# Neural-network predictions (not first-principles results)

When Cu$_3$LiTiSe$_4$ (space group P$\bar{4}$3m) is calculated with ML-r2SCAN+SOC, the r2SCAN gap with the coupling is 1.55 eV.
When MgGa$_2$Po$_4$ (space group I$\bar{4}$2m) is calculated with ML-r2SCAN+SOC, the r2SCAN gap with the coupling is 0.00 eV.